These calculated values have been blurred a little, so none is exact

crystal & symmetry & system & method & remark & result \\
\hline
4H-SiC & - & substitutional Cl on the C site paired with Ga on the Si sublattice at nearest-neighbour distance & approximate HSE06 & - & energy of the +2/+1 transition below the conduction band bottom 0.78 eV \\
zinc-blende SiGe & F-43m & O at an interstitial site and B occupying one Si site side by side, an ordered alloy & approximate HSE06 & B_Si(-1) can rearrange into a lower defect & energy lowering upon pairing, B_Si(-1) + O_i(0) → B_Si–O_i(-1) 0.33 eV \\
C & Fd-3m & first-neighbour pair formed by an extra C atom between lattice sites and P on the C sublattice & approximate HSE06 & the host may rearrange around P_C–C_i(-1) & binding energy of the -1 complex 5.97 eV \\
rhombohedral LaAlO3 & - & complex of a single N atom replacing O and one H atom in an interstitial position at nearest-neighbour separation & approximate HSE06 & - & binding energy (positive if they attract) (between neutral defects) 5.05 eV \\